Estimated by a model fitted to DFT

According to ML-estimated r2SCAN+rVV10, P21/m Pt6Si5(001) on Pm-3m PdCu3(100) has a W_sep of 3.54 J/m^2.
According to ML-estimated r2SCAN+rVV10, R-3c Ga2O3(0001) on P42/nmc HfO2(001) has a W_sep of 1.33 J/m^2.
At the ML-estimated r2SCAN+rVV10 level, Pnma Ni3B(010)/Pmmn Cu3Al(001) shows a W_sep of 4.81 J/m^2.
At the ML-estimated r2SCAN+rVV10 level, Fd-3m HfW2(111)/P6/mmm YCu5(11-21) shows a W_sep of 4.1 J/m^2.
According to ML-estimated r2SCAN+rVV10, P4/mmm TaRu(110)/P4/nmm NaMgAs(001) (remark: this method failed a lab check: work of separation) has a W_sep of 1.2 J/m^2.
At the ML-estimated r2SCAN+rVV10 level, Cmcm HfTe5(010) on P6/mmm YSi2(10-11) shows a W_sep of 0.45 J/m^2.
According to ML-estimated r2SCAN+rVV10, Pnma Fe3C(010) on P-31m SrSb2O6(10-11) (remark: this method failed a lab check: work of separation) has a W_sep of 2.41 J/m^2.
At the ML-estimated r2SCAN+rVV10 level, Fm-3m BaO(100)/F-43m CdTe(110) shows a W_sep of 0.49 J/m^2.
At the ML-estimated r2SCAN+rVV10 level, P63/mmc Nb2AlC(0001)/P-3m1 Nd2O2Se(0001) (remark: this method failed a lab check: work of separation) shows a W_sep of 2.13 J/m^2.
At the ML-estimated r2SCAN+rVV10 level, P2/c GdTaO4(001) on F-43m BeTe(110) shows a W_sep of 1.06 J/m^2.
At the ML-estimated r2SCAN+rVV10 level, Pm-3m CsPbBr3(100)/F-43m InAs(100) shows a W_sep of 0.69 J/m^2.
At the ML-estimated r2SCAN+rVV10 level, P212121 BaGeO3(001) on P4/nmm LaOBr(001) shows a W_sep of 0.27 J/m^2.